# Machine-learning estimates for possibly hypothetical materials (not calculations)

Compound	Space group	Method	Hole mass [m_e]
KY4MnCd6FeS12	P-1, No. 2	ML-DFT-r2SCAN	7.0
ZnLaBiO4	Imma, No. 74	ML-DFT-r2SCAN	1.33